Machine-learning estimates, not calculations

Calculations on a C_i interstitial paired with a Ni_i interstitial in Si-I with ML-HSE06 yield an energy lowering upon pairing, C_i(-1) + Ni_i(0) → C_i–Ni_i(-1) of 0.92 eV.

Calculations on a C_i interstitial next to a F_i interstitial in wurtzite GaN with estimated HSE06 yield a binding energy when E_F lies at the conduction band's bottom of 0.71 eV.

Calculations on a single Si atom replacing Al adjacent to one Li atom in place of a host Al atom in zinc-blende AlAs with surrogate HSE06 (remark: shallow levels aren't counted) yield a transition level above valence band (0/-1) of 0.44 eV.

Calculations on Nb_Ta + V_Ta complex in rock-salt TaC with ML-r2SCAN yield a migration enthalpy of 5.13 eV.

With ML-HSE06, we obtain for a Li_i interstitial beside a P_O substitution in monoclinic ZrO2 a binding energy of the pair in charge state 0 of 0.47 eV.

Calculations on a complex of Ta substituting for Hf and a F interstitial in HfZrO4 in Pc (an ordered alloy) with surrogate HSE06 (remark: shallow levels aren't counted) yield a ε(-4/-5) referenced to the valence band edge of 5.52 eV.

Calculations on the 1NN complex of the Se-on-O substitution with S at a site normally held by N in Si2N2O in Cmc21 with estimated HSE06 yield a binding energy (positive if they attract) (S_N(-1) + Se_O(0) → S_N–Se_O(-1)) of 0.52 eV.

With ML-predicted HSE06, we obtain for the Cl interstitial as a nearest neighbour of the Be interstitial in diamond a Fermi-level-dependent binding energy at the valence band's top of -0.16 eV.

Calculations on Cr at an interstitial site adjacent to the Na_i defect in α-quartz SiO2 in P3221 with estimated HSE06 (remark: shallow levels aren't counted) yield a E(+2/+1) − E_VBM of 3.46 eV.

With ML-estimated DFT (r2SCAN), we obtain for interstitial vanadium diffusion in fluorite-type calcium fluoride in Fm-3m (charge state +1) a migration barrier of 1.68 eV.

Calculations on one Ca atom in place of a host Si atom and As at a site normally held by N side by side in β-Si3N4 with surrogate HSE06 yield a binding energy (Fermi level at the conduction band's bottom) of -0.24 eV.

Calculations on the Cr_i-Cu_i pair in zinc-blende GaAs in F-43m with surrogate HSE06 (remark: shallow levels aren't counted) yield a +1/0 transition level relative to the CBM (downward) of 0.09 eV.